We used a machine-learned model to estimate what the named method would give for every value below; these are not calculations or measurements. Some random noise has been added.

We report the ML-r²SCAN+rVV10 relaxed adhesion energy (work per area to split the interface, minimized over which surface keeps the impurity) for Sb(0001) bonded to La2O3(0001) (A-type sesquioxide structure) with F at 12.5 atoms per nm² in between (remark: this method failed a lab check: a work of adhesion's change between two substrates) as 0.5 J/m^2.
Going by ML-DFT-r2SCAN, the separation energy per unit area (after relaxation, impurity kept on the side that minimizes the energy) for the Ru(0001)/Zr-terminated ZrB2(0001) (aluminium diboride structure) interface after the addition of H at 0.23 monolayer coverage (remark: not checked against measurements) should be 3.79 J/m^2.
The entry for the Se<sub>O</sub>–W<sub>Ti</sub> complex in rutile TiO<sub>2</sub> (P4<sub>2</sub>/mnm, tetragonal) records the ML-DFT-HSE06 pairing energy (neutral defects, > 0 is attractive) as 0.4 eV.
Applied to the Se-Ge pair (Se_Si–Ge_Si) in silicon (Si), ML-DFT-HSE06 gives the binding energy (positive if they attract) (between neutral defects) as 0.3 eV.
ML-DFT-HSE06 binding energy (positive if they attract) (between neutral defects) for a complex of F substituting for Ge and S in an interstitial position in zinc-blende Si₀.₅Ge₀.₅ (compositionally ordered alloy): 3.9 eV.
For an interface between Nb (bcc) and SiGe(110) containing Se on a host lattice site (remark: an idealized interface), the best-site segregation energy at the ML-DFT-r2SCAN level of theory is -2.70 eV.
In the case of Pt3Sn(111) bonded to S-terminated Ti2SC(0001) (211 MAX structure) with 6.1e14 N atoms per square centimetre in between (remark: this method has passed no lab check, and failed one on pairs that react), the relaxed work of separation (cost per unit area of detaching the film, with the impurity on the more favourable face) from ML-r²SCAN+rVV10 is 0.6 J/m^2.
